orthorhombic MoRhIO7 in Pca2_1, orthorhombic | ML-r²SCAN+rVV10 | hole effective mass mh* 4 m_0
monoclinic Li2Pb2ZnB4O10 in C2/c, monoclinic | ML-DFT-r2SCAN | hole effective mass mh* 3.2 m_0
rhombohedral Fr4OsO6 in R-3c, rhombohedral | ML-DFT-r2SCAN | hole effective mass mh* 8 m_0
monoclinic Li11H14Br2O6Te in P2_1, monoclinic | ML-r²SCAN+rVV10 | hole effective mass mh* 13 m_0
triclinic Ag16Ge7SiO24 in P1, triclinic | an ML model of a calculation of effective masses (r²SCAN on HSE06's structure, without spin-orbit coupling) | average hole effective mass 6 m_0
cubic SrSc2O4 (strontium scandate) in Fd-3m, cubic | ML-DFT-r2SCAN | hole effective mass mh* 2.0 m_0
monoclinic BaMoO4 (barium molybdate(VI)) in P2_1/m, monoclinic | ML-DFT-r2SCAN | hole effective mass mh* 4 m_0
monoclinic Co4Sc6O13 in Cc, monoclinic | ML-DFT-r2SCAN | hole effective mass mh* 15 m_0
Na2InGaBr8 in P21/c | ML-r²SCAN+rVV10 | hole effective mass mh* 7 m_0
trigonal CsNaPtBr3Cl3 in P312, trigonal | ML-r²SCAN+rVV10 | hole effective mass mh* 8 m_0
monoclinic MnCr2Co3O12 in P2_1, monoclinic | ML-r²SCAN+U | hole effective mass mh* 7 m_0
monoclinic CsRb2InF4 in P2/m, monoclinic | ML-r²SCAN+rVV10 | hole effective mass mh* 4 m_0
monoclinic K2MgH2F2 in P2_1/m, monoclinic | ML-DFT-r2SCAN | hole effective mass mh* 2.5 m_0
monoclinic Al4GeTe7 in Pc, monoclinic | ML-DFT-r2SCAN | hole effective mass mh* 1.7 m_0
monoclinic Ag2CuMgF6 in P2_1/c, monoclinic | ML-DFT-r2SCAN | hole effective mass mh* 15 m_0
KGaGeAs2 in R3m | ML-r²SCAN+rVV10 | hole effective mass mh* 0.31 m_0